Ca₅O₁₅Sn₂Ti₃ [C2/m] by ML-DFT (r2SCAN) → estimated VBM–CBM gap 3.1 eV
NiIr3AuB [P6/mmm] by ML-DFT (r2SCAN) → ħω_p 4.8 eV